formula	symmetry	system	theory	monoisotopic lattice thermal conductivity [W/(m·K)]
LiAlO2	I-42d	at 300 K	ML-r2SCAN meta-GGA	28